Estimated by a model fitted to DFT

compound	space group	case	theory	result
4H-SiC	P63mc	In on C's site next to vanadium (V, which isn't a vacancy) on C's site	ML-predicted DFT-HSE06	Eb (> 0 is attractive) for In_C⁻¹ + vanadium_C⁰ → (In_C–vanadium_C)⁻¹ 0.47 eV
m-hafnia	-	Li_Hf-Ba_Hf pair	surrogate DFT-HSE06	Eb (> 0 is attractive) for Ba_Hf⁰ + Li_Hf⁻¹ → (Ba_Hf–Li_Hf)⁻¹ 2.44 eV
theta-Al2O3	C2/m	As on O's site next to F on O's site	surrogate DFT-HSE06	Eb (> 0 is attractive) for As_O⁻¹ + F_O⁺¹ → (As_O–F_O)⁰ 1.07 eV